Estimates, from a fitted model

# ML-estimated maximum zone-centre phonon frequency [cm⁻¹]; ML-estimated shear modulus [GPa]
Ag₂CoS₄Sn: 345 18.7
NaO₈ScW₂: 923 44.0
O₆SiZr₂: 949 95
AgBr₀.₀₁Cl₀.₉₉: 121 7.8
Ca₂P₂Zn: 324 37.9
Mn₃O₇Rb₂: 725 34.6
Mn2Sb0.87Ge0.13: 253 28.9
Sr2Ta2Ni4W2O17: 906 75
Br₂NiO₆: 911 20.7
Co₂P₂Yb: 422 85
Rb2PtCl4: 326 7.4
Rb2PtBr6: 238 7.0
MgO₄Rb₂Si (Pmn2₁, #31): 973 27.7
BrCoO: 628 18.9
Fe₀.₉Cr₀.₁Sb₂: 272 62
Br₆K₂Pd: 258 6.7
C₂GaTi₃: 674 127
MgNi₃O₇Sc₂: 677 83
Ag₂F₉LaSi: 734 18.9
Br₈Mo₃: 289 7.7
BrErO₄W: 904 28.1
CeMn₂O₁₂Pd₄: 674 67
GeLi₂O₈Re₃: 794 70
Sr2Fe0.97Te0.178Ru0.712O6: 749 66
N₂O₁₂V₄Zn₅: 1116 33.7
Cl₆Cs₂KSc: 323 10.9
K₂O₅: 1202 8.6
NiSe₀.₉As₀.₁: 262 39.3
IBr3: 242 5.3
Ir₂PdRb₂: 289 15.9
GeO₁₂Te₃Zr₂: 879 34.4
La₃O₂Sm₉ (P3̄m1, #164): 261 27.2